formula & method & remark & Schottky barrier to the conduction band [eV] \\
\hline
PtTe contact to single-layer MoSe$_2$ & ML-r2SCAN+rVV10 with HSE06 band edges & this method failed a lab check & 1.01 \\
monolayer antimonene on Cu(111) & ML-r2SCAN+rVV10 with HSE06 band edges & this method failed a lab check & 0.69 \\
Ca$_2$N contact to single-layer GeS & ML-r2SCAN+rVV10 with HSE06 band edges & this method failed a lab check & 0.94 \\
monolayer antimonene on Pd(100) & ML-r2SCAN+rVV10 with HSE06 band edges & this method failed a lab check & 1.02 \\
graphite contact to single-layer GeSe & ML-r2SCAN+rVV10 with HSE06 band edges & this method failed a lab check & 1.40 \\
In (101) contact to single-layer ZrS$_2$ & ML-r2SCAN+rVV10 with HSE06 band edges & this method failed a lab check & 0.28 \\
ZrSiS contact to single-layer arsenene & ML-r2SCAN+rVV10 with HSE06 band edges & this method failed a lab check & 1.26 \\
CoSi$_2$ (110) contact to single-layer GeSe & ML-r2SCAN+rVV10 with HSE06 band edges & this method failed a lab check & 1.11 \\